These calculated values have been blurred a little, so none is exact

## polar orthorhombic HfO2, substitutional La on the Hf site as a nearest neighbour of Ta at a site normally held by Hf
approximate HSE06 results
remark: some electrons of La_Hf–Ta_Hf(-5) may be the host's own; La_Hf–Ta_Hf(-5) may not be converged; some electrons of Ta_Hf(-4) may be the host's own
energy gain upon La_Hf(-1) + Ta_Hf(-4) → La_Hf–Ta_Hf(-5): 0.08 eV

## α-Al2O3, Ge at a site normally held by Al adjacent to the V_O defect
approximate HSE06 results
remark: Ge_Al–v_O can rearrange into a lower defect
transition level above valence band (+3/+1): 2.56 eV

## monoclinic ZrO2 (P21/c), extra H atom between lattice sites with a single H interstitial as its nearest neighbour
approximate HSE06 results
fixed-charge binding energy (q = 0): 0.86 eV